At the ML-r2SCAN meta-GGA level, a-Si₀.₆Sr₀.₄O₁.₂₇N₀.₂₂ (remark: a learned potential made the glass) shows a predicted gap with tail states of 3.52 eV.
At the ML-HSE06 hybrid DFT level, amorphous Te52La38Y10 oxynitride with 20% N (remark: a learned potential made the glass) shows a predicted gap with tail states of 3.30 eV.
At the ML-HSE06 hybrid DFT level, a-Si₀.₇₈Y₀.₂₂O₁.₅₇N₀.₂₁ (remark: a learned potential made the glass) shows a predicted gap with tail states of 4.99 eV.
According to ML-HSE06 hybrid DFT, amorphous Se71Y29 oxynitride with 14% N (remark: a learned potential made the glass) has a predicted gap with tail states of 3.90 eV.
At the ML-HSE06 hybrid DFT level, a-Mg₀.₅₄Si₀.₄₆O₁.₁₂N₀.₂₃ (remark: a learned potential made the glass) shows a predicted gap with tail states of 4.35 eV.
According to ML-r2SCAN+D3, a-Se₆₄Ge₂₇Si₉ (remark: a learned potential made the glass) has a predicted gap without tail states of 1.72 eV.
According to ML-HSE06 hybrid DFT, a-Se₅₈Si₂₆Ga₁₆ (remark: a learned potential made the glass) has a predicted gap without tail states of 2.61 eV.
At the ML-r2SCAN+D3 level, amorphous As31Ga7Se34S28 (remark: a learned potential made the glass) shows a predicted gap without tail states of 1.67 eV.